As2 La4 Rb5 Si4 Sn2 (C222₁, #20) | ML-r2SCAN meta-GGA | K_0: 27.3 GPa
As4 Mg11 Se5 (R-3m, #166), vacant Se site | ML-DD-RSH-CAM (remark: further charges may be stable) | (−/0) defect level above the top of the valence band: 2.00 eV
non-crystalline magnesium silicon tantalum oxynitride (Mg₀.₆₉Si₀.₂₄Ta₀.₀₇O₀.₇₄₄N₀.₄₀₁) | ML-HSE06 hybrid DFT (remark: a learned potential made the glass) | estimated electronic band gap taking tail states into account: 3.73 eV
La6 Mg2 O18 Pt1 Tc2 Zn1 (P2₁/c, #14) | ML-r2SCAN meta-GGA | estimated VBM–CBM gap: 1.78 eV
PdHf7O16 (Cc) | ML-HSE06 hybrid DFT | estimated VBM–CBM gap: 3.22 eV
Fe1 Si1 Zr4 (P4/mcc, #124) | ML-r2SCAN meta-GGA | ρ(300 K): 108 uOhm cm
Ca7V3C9 (P-1) | ML-r2SCAN meta-GGA | E_form: -0.23 eV per atom
Ge2 Mn1 Pt1 Se10 Sr2 Zr2(101) (P-42₁m, #113) | ML-r2SCAN+rVV10 | ionization potential: 4.82 eV
Cu1 F6 Pd1 Sr1 (C2, #5) | ML-HSE06 hybrid DFT | estimated VBM–CBM gap: 3.87 eV
Ba1 In1 Rh1 Zn2 (P4/mmm, #123) | ML-r2SCAN meta-GGA | estimated VBM–CBM gap: 0.00 eV
In0.375Ga0.625As0.3125P0.6875/Al0.25Ga0.75P0.5Sb0.5 on GaAs(001) | ML-HSE06 with spin–orbit coupling (remark: this method failed a lab check) | CBM of Al₀.₂₅Ga₀.₇₅P₀.₅Sb₀.₅ relative to In₀.₃₇₅Ga₀.₆₂₅As₀.₃₁₂₅P₀.₆₈₇₅: 0.21 eV
CsCl-type PrCd (110) on an orthorhombic SrZrO₃ (001) substrate | ML-r2SCAN+rVV10 (remark: this method failed a lab check) | ideal work of separation (W_sep): 1.61 J m-2